crystal  theory  remark  result
TiN (100) [Fm-3m] on CaCN2 (01-12) [R-3m]  ML-r²SCAN+rVV10 with HSE06 band edges  this method failed a lab check  electron barrier 1.6 eV
junction between InGaAs (In fraction 0.75) and In0.6875Ga0.3125As0.875P0.125 (substrate: In0.375Al0.625As(001))  ML-HSE06 + SOC  this method failed a lab check  hole barrier from the first layer into the second 0.1 eV